Estimates for ideal, clean interfaces

Formula & Method & Remark & Result \\
\hline
Pm-3m ZrRh3(100) on P42/mnm RuO2(110) & estimated r2SCAN+rVV10 & - & work of separation per unit area 3.58 J/m^2 \\
hexagonal Pt2Ge(11-21) with a hexagonal Cr2AlC(0001) overlayer & estimated r2SCAN+rVV10 & - & work of separation per unit area 4.43 J/m^2 \\
Pm-3m YZn(100) on Pm-3m BaZrO3(110) & estimated r2SCAN+rVV10 & this method failed a lab check: work of separation & work of separation per unit area 2.07 J/m^2 \\
rhombohedral ZnPtF6(01-12) with a hexagonal SrIn2P2(0001) overlayer & estimated r2SCAN+rVV10 & - & work of separation per unit area 1.23 J/m^2 \\
orthorhombic CrB4(100) with a cubic ZrRh3(110) overlayer & estimated r2SCAN+rVV10 & - & work of separation per unit area 5.3 J/m^2 \\
C54-structured TiSi2(001) covered by Al3Sc(111) & estimated r2SCAN+rVV10 & this method has passed no lab check, and failed one on pairs that react & interface separation energy 2.87 J/m^2 \\
orthorhombic NbB(010) with a tetragonal Nb3Si(100) overlayer & estimated r2SCAN+rVV10 & - & work of separation per unit area 4.42 J/m^2 \\